Machine-learning estimates, not calculations

calcium difluoride (Fm-3m, no. 225), C at the F position neighboring N at the F position / ML-estimated HSE06 / association energy (energy cost of separating the pair) for C_{F} (q = +1) + N_{F} (q = -1) ⇌ (C_{F}-N_{F}) (q = 0) 4.38 eV
titanium(III) nitride, diffusion of Ti-site Cl via Ti vacancies / surrogate r2SCAN / migration barrier 3.81 eV
2H-WS2 (P63/mmc), Nb on W's site next to interstitial Na / surrogate HSE06 / association energy (energy cost of separating the pair) for Nb_{W} (q = -1) + Naᵢ (q = +1) ⇌ (Nb_{W}-Naᵢ) (q = 0) 0.46 eV
gallium(III) antimonide, Be at the Ga position neighboring Cl at the Sb position / ML-predicted HSE06 / association energy (energy cost of separating the pair) for Be_{Ga} (q = -1) + Cl_{Sb} (q = 0) ⇌ (Be_{Ga}-Cl_{Sb}) (q = -1) 0.39 eV
GaP (F-43m), Nb migration by the vacancy mechanism, zinc-blende, on Ga's site, paired with a vacancy of Ga, charge -2 / ML-r2SCAN / migration barrier 2.23 eV
bixbyite In2O3 (Ia-3), F on O's site next to interstitial O / ML-predicted HSE06 / association energy (energy cost of separating the pair) for neutral pair from neutral constituents 0.34 eV
GaAs (F-43m), Lu migration by the vacancy mechanism, zinc-blende, on Ga's site, paired with a vacancy of Ga, charge -3 / estimated r2SCAN / migration barrier 2.21 eV
tetragonal strontium titanium oxide (I4/mcm, no. 140), C at the O position neighboring the Co interstitial / surrogate HSE06 / association energy (energy cost of separating the pair) for Fermi level in the middle of the gap -0.2 eV